* crystalline Zr3SrC4 on amorphous Al2O3: ML-r²SCAN (remark: a learned potential made the glass) work of separation W_sep without relaxation 2.98 J/m^2
* Ir3Zr in contact with a-SiO2: ML-r²SCAN (remark: a learned potential made the glass) work of separation W_sep without relaxation 1.44 J/m^2
* AgPb in contact with a-Al2O3: ML-r²SCAN (remark: a learned potential made the glass) work of separation W_sep without relaxation 0.25 J/m^2
* Nb3Zr on amorphous Al2O3 with 2 O/nm² between them: ML-r²SCAN (remark: a learned potential made the glass) work of separation W_sep without relaxation 2.85 J/m^2